Estimates, from a fitted model

# ML-estimated C12 [GPa]; ML-estimated heat of formation [eV atom⁻¹]
potassium strontium hydride (KSrH3), 10.0 -0.48
YbP13, 18.6 -0.27
Sr3SbCl3, 9.7 -2.26
sodium cadmium fluoride (NaCdF3), 39.3 -2.62